Task: estimate the ML-r2SCAN+rVV10 result for TaTiSiOx glass (Ta:Ti:Si = 39:35:26) (remark: a learned potential made the glass).
Answer: Young's modulus 86 GPa

Q: What does ML-HSE06 hybrid DFT give for the (01-13) face of barium zinc oxysulfide (BaZnOS) [P3m1] (from the bulk band edges)?
A: The ionization potential is 5.1 eV.

Task: estimate the ML-r2SCAN+rVV10 result for In4Ga4SbP7 [Pm].
Answer: shear modulus 41 GPa

Q: What does an ML model of a dielectric-dependent hybrid with spin–orbit coupling give for the PbZrO3/NaTaO3 heterojunction, pseudomorphic on BaTiO3(001) (remark: this method failed a lab check)?
A: The hole barrier from the first layer into the second is 0.9 eV.

Task: estimate the ML-r2SCAN meta-GGA result for a film of Ni2B on Si(111).
Answer: interface energy 0.2 J/m²

Task: estimate the ML-r2SCAN on a learned potential's paths result for In hopping between interstitial positions in intermetallic YGaIn [P-62m] (path: the easiest).
Answer: migration barrier 0.3 eV

Task: estimate the ML-HSE06 hybrid DFT result for H3LaPt2O9 [C2/c].
Answer: predicted band gap 2.0 eV

Task: estimate the ML-HSE06 hybrid DFT result for nickel aluminate (NiAl2O4) [P4_122].
Answer: formation energy -2.7 eV per atom

Task: estimate the ML-r2SCAN+U result for Dy2NiPtO6 [P21/c].
Answer: bulk modulus 193 GPa

Q: What does ML-HSE06 hybrid DFT give for sulfur trioxide (SO3) [I-42d]?
A: The predicted band gap is 7.7 eV.

Q: What does ML-r2SCAN+rVV10 give for RbAu [Fm-3m]?
A: The predicted band gap is 2.4 eV.

Task: estimate the ML-r2SCAN+D3 result for amorphous Ga18Ge9S73 (remark: a learned potential made the glass).
Answer: formation energy -0.3 eV/atom